rhombohedral Ni4Ag (space group R-3m, no. 166)
functional: ML-DFT (r2SCAN)
stiffness matrix element C44: 60.6 GPa

monoclinic Ba4GeN4 (space group P21, no. 4)
functional: ML-DFT (r2SCAN)
stiffness matrix element C44: 17.7 GPa

LaY2Si4 (space group Immm)
functional: ML-DFT (r2SCAN)
stiffness matrix element C44: 58.6 GPa

triclinic C10H28Cl2V2O2S2 (space group P-1, no. 2)
functional: ML-r2SCAN+rVV10
stiffness matrix element C44: 7.1 GPa

orthorhombic ZrTaTi4Mn6Fe7 (space group Cmmm, no. 65)
functional: ML-DFT (r2SCAN)
stiffness matrix element C44: 76.4 GPa

SrPd2Sb2 (space group P4/mmm)
functional: ML-DFT (r2SCAN)
stiffness matrix element C44: 23.9 GPa

trigonal Zr16Al2As6SO3 (space group P321, no. 150)
functional: ML-r2SCAN+rVV10
stiffness matrix element C44: 75.0 GPa

Tb6AuSb2 (space group P-62m)
functional: ML-DFT (r2SCAN)
stiffness matrix element C44: 45.3 GPa

triclinic Rh3Ge2 (space group P1, no. 1)
functional: ML-DFT (r2SCAN)
stiffness matrix element C44: 70.7 GPa

trigonal TaSiGa2 (space group P3m1, no. 156)
functional: ML-DFT (r2SCAN)
stiffness matrix element C44: 52.5 GPa

triclinic Y7HfGeW7O32 (space group P1, no. 1)
functional: ML-r2SCAN+U
stiffness matrix element C44: 67.4 GPa

orthorhombic Eu5(GaO3)3Cl (space group C2221, no. 20)
functional: ML-DFT (r2SCAN)
stiffness matrix element C44: 39.2 GPa